Machine-learning estimates, not calculations

monoclinic HfO2 in P21/c, Ba_Hf-Be_Hf complex
functional: ML-predicted HSE06
remark: shallow levels aren't counted
(-3/-4) level measured from the valence band maximum: 2.68 eV

β-Ga2O3, +3 state of Ni atom at an interstitial site
functional: ML-estimated r2SCAN
migration barrier: 0.53 eV

quartz-type GeO2, Ga on Ge's site next to Y on Ge's site
functional: surrogate HSE06
binding energy in the neutral charge state: 1.3 eV

hexagonal BN, complex of the N vacancy and Nb substituting for B at nearest-neighbour separation
functional: estimated HSE06
remark: shallow levels aren't counted
-1/-2 ionization level above the VBM: 5.49 eV

In2O3 in Ia-3, As on In moving with a neighbouring V_In with charge -1, bixbyite
functional: ML-estimated r2SCAN
migration barrier: 2.61 eV

wurtzite GaN, complex of a Li interstitial and an O atom at an interstitial site
functional: ML-estimated HSE06
stabilization energy of the pair in Li_i(+1) + O_i(-2) → Li_i–O_i(-1): 1.5 eV

alpha-quartz SiO2 in P3221, Li_Si-Mg_Si pair
functional: ML-predicted HSE06
remark: shallow levels aren't counted
distance of the -1/-2 level below the conduction band: 4 eV

cubic Y2O3, complex of Al on the Y site and Sc replacing an Y atom
functional: ML-predicted HSE06
remark: shallow levels aren't counted
transition level above valence band (-1/-2): 5.44 eV

wurtzite AlN, single K interstitial paired with Y substituting for Al at nearest-neighbour distance
functional: surrogate HSE06
equilibrium binding energy at mid-gap: 0.17 eV

zircon, ZrSiO4, Sc substituting for Zr paired with a F atom at an interstitial site
functional: ML-HSE06
stabilization energy of the pair in Sc_Zr(-1) + F_i(0) → Sc_Zr–F_i(-1): 0.3 eV

InGaZnO4 in P2/m, complex of Nb on the In site and W replacing a Zn atom, an ordered alloy
functional: ML-estimated HSE06
reaction energy gain for Nb_In(+2) + W_Zn(+1) → Nb_In–W_Zn(+3): -0.47 eV

4H-SiC in P63mc, C_i-Na_i complex
functional: ML-estimated HSE06
binding energy of the pair in charge state -1: 2.05 eV

bulk 2H-WSe2, Mg on W's site next to Sc on W's site
functional: surrogate HSE06
remark: shallow levels aren't counted
thermodynamic 0/-1 level above the valence band: 0.46 eV

zinc-blende CdTe, one Ti atom in place of a host Cd atom immediately neighbouring a single Cd vacancy
functional: ML-HSE06
remark: shallow levels aren't counted
E(0/-1) − E_VBM: 1.35 eV

zinc-blende AlAs, Re in place of one Al atom paired with an Al vacancy
functional: ML-estimated HSE06
remark: shallow levels aren't counted
location of ε(-1/-2) above the valence band edge: 1.38 eV

monoclinic ZrO2 in P21/c, Hf substituting for Zr paired with substitutional W on the Zr sublattice
functional: ML-estimated HSE06
binding energy of the neutral pair: 0.02 eV

cubic ZnTe, H atom at an interstitial site paired with an O_i interstitial
functional: ML-HSE06
remark: shallow levels aren't counted
transition level above valence band (+1/-1): 1.22 eV

rock-salt MgO, nearest-neighbour configuration of Sn occupying one Mg site and substitutional Re on the Mg site
functional: estimated HSE06
binding energy of the complex formed via Re_Mg(-1) + Sn_Mg(0) → Re_Mg–Sn_Mg(-1): 0.86 eV

Cu2O, P_i(+1), cuprite
functional: ML-estimated HSE06
migration energy: 0.92 eV

anatase TiO2, Mg-on-Ti substitution next to the Fe_i defect
functional: surrogate HSE06
remark: shallow levels aren't counted
position of the +3/+1 level above the VBM: 0.84 eV

β-Si3N4, single Si vacancy paired with Sc at a site normally held by Si at nearest-neighbour distance
functional: ML-estimated HSE06
remark: shallow levels aren't counted
position of the -3/-4 level above the VBM: 3.47 eV

YF3, Ge_int with charge 0, orthorhombic
functional: estimated HSE06
diffusion barrier: 0.73 eV

Al2O3 in C2/m, vacancy-mediated Ta diffusion, θ-phase, on Al's site, paired with a vacancy of Al, charge -1
functional: ML-HSE06
migration energy: 2.78 eV

Hf0.5Zr0.5O2 in hafnia's polar orthorhombic form, with Hf and Zr in alternate (001) planes, Al on Zr's site next to Ca on Zr's site
functional: ML-HSE06
remark: shallow levels aren't counted
-1/-3 level relative to the VBM: 1.75 eV

fluorite CaF2, interstitially diffusing Sn carrying total charge +4
functional: ML-HSE06
migration enthalpy: 2.75 eV

bulk 2H-WS2, Be on W's site next to a vacancy of W
functional: ML-predicted HSE06
charge-conserving binding energy for Be_W(0) + v_W(0) → Be_W–v_W(0): 1.6 eV

ZnSe in F-43m, Zr migration by the interstitial mechanism, zinc-blende, charge 0
functional: estimated r2SCAN
rate-limiting migration barrier: 1.25 eV

rhombohedral LaAlO3, 1NN complex of Ge occupying one La site with Ga occupying one Al site
functional: ML-HSE06
remark: shallow levels aren't counted
thermodynamic +1/-1 level above the valence band: 3.53 eV

zinc-blende GaAs, O-on-As substitution as a nearest neighbour of a single La atom replacing Ga
functional: estimated HSE06
remark: shallow levels aren't counted
ε(+1/-1) − E_V: 0.89 eV

rutile SnO2, interstitial beryllium beside magnesium replacing a tin atom
functional: ML-HSE06
Fermi-level-dependent binding energy at the valence band's top: 0.51 eV

Sc2O3 in Ia-3, C migration by the vacancy mechanism, bixbyite, on O's site, paired with a vacancy of O, charge 0
functional: surrogate HSE06
rate-limiting migration barrier: 2.04 eV

zircon-type HfSiO4, C_O-Sn_Hf complex
functional: ML-predicted HSE06
binding energy (positive if they attract) (Fermi level at the conduction band's bottom): -1.07 eV